# Machine-learning estimates for known or invented materials (not simulated directly)

When the Rh(100)/WSe2 monolayer junction is calculated with ML-r²SCAN+rVV10 with HSE06 band edges (remark: this method failed a lab check), the ΦBn is 1.0 eV.